Estimates, from a fitted model

Columns: ML-estimated fundamental gap [eV]; ML-estimated polycrystalline shear modulus [GPa]
Ni0.576Ag1.344O0.9N0.18 is 0.82, 32.4
DyTlS2 is 2.01, 26.9
CuIn0.97Ga0.03S2 is 1.51, 26.2
FeBiClO2 [P21/m] is 1.92, 26.8
Cu3In3Zn2S8 is 1.82, 27.4
AgAl0.93Ga0.07Te2 is 2.13, 17.0
BAs2 is 0.85, 65
Sn3MoBr2O5 is 2.37, 17.3